Learned estimates of DFT results for real and hypothetical materials (not simulated directly)

## Mg2P2IrO10 (space group P2/c)
ML-r²SCAN+U results
effective mass of holes: 5.6 mₑ

## HgMnCl4 (mercury manganese chloride) (space group P2/m)
ML-r²SCAN+rVV10 results
effective mass of holes: 2.50 mₑ

## LiBiTiO4 (lithium bismuth titanium oxide) (space group P-1)
ML-r2SCAN meta-GGA results
effective mass of holes: 2.48 mₑ

## Sr4Fe3S6F4 (space group Pnma)
ML-r2SCAN meta-GGA results
effective mass of holes: 5.8 mₑ